Estimates for ideal, clean interfaces

ML-estimated r2SCAN+rVV10 predicts that monoclinic Nb2Se(001) with an orthorhombic Fe3Al2Si4(010) overlayer has a work of interfacial separation of 1.55 J m-2.
ML-estimated r2SCAN+rVV10 predicts that tetragonal AlInAs2(100) [zincblende (110)] with a tetragonal Ti5Se4(100) overlayer (remark: this method failed a lab check: work of separation) has a work of interfacial separation of 0.45 J m-2.
ML-estimated r2SCAN+rVV10 gives monoclinic TaSb2(001) with a hexagonal WC(10-10) overlayer a work of interfacial separation of 3.62 J m-2.
ML-estimated r2SCAN+rVV10 predicts that cubic Ca(111) with a cubic NbIr3(110) overlayer has a work of interfacial separation of 3.38 J m-2.
ML-estimated r2SCAN+rVV10 predicts that orthorhombic Ba2PdF6(100) with a cubic Ir(100) overlayer (remark: this method failed a lab check: work of separation) has a work of interfacial separation of 1.09 J m-2.
ML-estimated r2SCAN+rVV10 predicts that rhombohedral Sb2TeSe2(0001) with an orthorhombic ZrTe5(010) overlayer (remark: this method failed a lab check: work of separation) has a work of interfacial separation of 0.23 J m-2.
ML-estimated r2SCAN+rVV10 predicts that tetragonal Sn(101) with a cubic Rh(100) overlayer has a work of interfacial separation of 3.8 J m-2.
ML-estimated r2SCAN+rVV10 predicts that Fm-3m NbN(100) on P4/mbm Nb3B2(110) has a work of interfacial separation of 3.25 J m-2.
ML-estimated r2SCAN+rVV10 gives R-3m RbTmO2(10-14) on Fd-3m Bi2Sn2O7(110) a work of interfacial separation of 0.99 J m-2.
ML-estimated r2SCAN+rVV10 gives cubic BaSnO3(100) with a tetragonal SrS2(001) overlayer a work of interfacial separation of 0.94 J m-2.
ML-estimated r2SCAN+rVV10 gives Fm-3m KI(100) on Fd-3m C(110) a work of interfacial separation of 0.41 J m-2.
ML-estimated r2SCAN+rVV10 predicts that P63/mmc Zr(10-10) on I4/mmm Ba4Sb2O(001) (remark: this method failed a lab check: work of separation) has a work of interfacial separation of 1.63 J m-2.
ML-estimated r2SCAN+rVV10 gives tetragonal CdGeAs2(101) with a cubic Na2O(111) overlayer a work of interfacial separation of 0.4 J m-2.
ML-estimated r2SCAN+rVV10 predicts that cubic Ge(110) with a tetragonal In(110) overlayer (remark: this method failed a lab check: work of separation) has a work of interfacial separation of 1.58 J m-2.
ML-estimated r2SCAN+rVV10 gives orthorhombic Ba2ZnSb2(010) with a cubic TiRu(111) overlayer (remark: this method failed a lab check: work of separation) a work of interfacial separation of 1.83 J m-2.
ML-estimated r2SCAN+rVV10 gives Cmcm TiSi2(010) on I4/mmm Sr2TiO4(001) (remark: this method failed a lab check: work of separation) a work of interfacial separation of 1.28 J m-2.
ML-estimated r2SCAN+rVV10 predicts that hexagonal LiPd(10-10) with a tetragonal TiGa3(112) overlayer has a work of interfacial separation of 2.99 J m-2.
ML-estimated r2SCAN+rVV10 gives monoclinic Ni5Ge3(100) with a hexagonal Zn(0001) overlayer a work of interfacial separation of 2.58 J m-2.
ML-estimated r2SCAN+rVV10 predicts that Fm-3m RbBr(110) on P42/nmc HfO2(101) has a work of interfacial separation of 0.45 J m-2.
ML-estimated r2SCAN+rVV10 gives tetragonal In(110) with an orthorhombic YSi(111) overlayer a work of interfacial separation of 1.39 J m-2.
ML-estimated r2SCAN+rVV10 gives TiAl(101) on top of Nb2O5(111) (remark: this method failed a lab check: a work of adhesion's change between two substrates) a work of separation (WoS) of 2.27 J m-2.
ML-estimated r2SCAN+rVV10 predicts that rhombohedral RbDyS2(11-20) with a hexagonal Be(0001) overlayer (remark: this method failed a lab check: work of separation) has a work of interfacial separation of 1.11 J m-2.
ML-estimated r2SCAN+rVV10 gives orthorhombic ZnO2H2(001) with a tetragonal Y2BiO2(001) overlayer (remark: this method failed a lab check: work of separation) a work of interfacial separation of 2.01 J m-2.
ML-estimated r2SCAN+rVV10 gives tetragonal BaO2(001) with a cubic SrSe(100) overlayer a work of interfacial separation of 0.43 J m-2.